MgTiFeRu₂Ni₃B₂ in No. 11; ML-r2SCAN meta-GGA; size of the spin polarisation at Fermi level: 0 %
BaF₂(111)–Sb(0001) interface; ML-r²SCAN+rVV10; spacing: 3.1 Å